Learned estimates of DFT results for real and hypothetical materials (not first-principles results):

compound  symmetry  functional  remark  result
titanium aluminide (101) in contact with zinc fluoride (110)  -  ML-r2SCAN+rVV10  this method failed a lab check  ideal work of separation 1.19 J/m^2
Cs6Sr3SCl10  Pm  ML-HSE06  -  predicted Eg 4.36 eV